{"formula": "melt-quenched amorphous AlSiOxNy (Al:Si = 68:32, O:N = 73:27)", "xc": "ML-DFT (r2SCAN)", "remark": "a learned potential made the glass", "estimated band gap including tail states [eV]": 3.39}
{"formula": "amorphous As21Sb17Cu10S52", "xc": "ML-r²SCAN+D3", "remark": "a learned potential made the glass", "estimated E_g (without band tails) [eV]": 1.68}
{"formula": "melt-quenched amorphous As₆Ge₁₂S₆₉Sb₄Se₉", "xc": "ML-hybrid DFT (HSE06)", "remark": "a learned potential made the glass", "estimated E_g (without band tails) [eV]": 2.78}
{"formula": "amorphous Mg58Si34Ti8 oxynitride with 10% N", "xc": "ML-DFT (r2SCAN)", "remark": "a learned potential made the glass", "estimated band gap including tail states [eV]": 3.03}
{"formula": "melt-quenched amorphous SiScTaOxNy (Si:Sc:Ta = 79:13:8, O:N = 90:10)", "xc": "ML-hybrid DFT (HSE06)", "remark": "a learned potential made the glass", "estimated band gap including tail states [eV]": 4.59}
{"formula": "melt-quenched amorphous Ta₀.₇₈Ga₀.₁₇Ti₀.₀₅O₂.₃₀₅", "xc": "ML-hybrid DFT (HSE06)", "remark": "a learned potential made the glass", "estimated band gap including tail states [eV]": 4.51}
{"formula": "amorphous As95Mg5 oxynitride with 20% N", "xc": "ML-hybrid DFT (HSE06)", "remark": "a learned potential made the glass", "estimated band gap including tail states [eV]": 3.43}
{"formula": "melt-quenched amorphous Ge₅₄Se₈Te₃₈", "xc": "ML-hybrid DFT (HSE06)", "remark": "a learned potential made the glass", "estimated E_g (without band tails) [eV]": 1.30}
{"formula": "melt-quenched amorphous Sb₂₃Te₇₇", "xc": "ML-r²SCAN+D3", "remark": "a learned potential made the glass", "estimated E_g (without band tails) [eV]": 0.85}
{"formula": "melt-quenched amorphous Si₀.₉₇Al₀.₀₃O₁.₉₈₅", "xc": "ML-DFT (r2SCAN)", "remark": "a learned potential made the glass", "estimated band gap including tail states [eV]": 5.24}
{"formula": "melt-quenched amorphous Te₀.₅₃Al₀.₄₄Ti₀.₀₃O₁.₇₈", "xc": "ML-DFT (r2SCAN)", "remark": "a learned potential made the glass", "estimated band gap including tail states [eV]": 2.65}
{"formula": "melt-quenched amorphous SiTiOxNy (Si:Ti = 93:7, O:N = 95:5)", "xc": "ML-DFT (r2SCAN)", "remark": "a learned potential made the glass", "estimated band gap including tail states [eV]": 3.06}
{"formula": "melt-quenched amorphous Al₀.₇₆Si₀.₁₇Ti₀.₀₇O₁.₆₂", "xc": "ML-DFT (r2SCAN)", "remark": "a learned potential made the glass", "estimated band gap including tail states [eV]": 3.23}
{"formula": "melt-quenched amorphous Ge₇Se₁₂Si₃Te₇₈", "xc": "ML-hybrid DFT (HSE06)", "remark": "a learned potential made the glass", "estimated E_g (without band tails) [eV]": 1.30}
{"formula": "melt-quenched amorphous Ge₃₅Sb₂₁Se₄₄", "xc": "ML-hybrid DFT (HSE06)", "remark": "a learned potential made the glass", "estimated E_g (without band tails) [eV]": 1.55}
{"formula": "melt-quenched amorphous SiTaYOxNy (Si:Ta:Y = 72:21:7, O:N = 89:11)", "xc": "ML-hybrid DFT (HSE06)", "remark": "a learned potential made the glass", "estimated band gap including tail states [eV]": 4.12}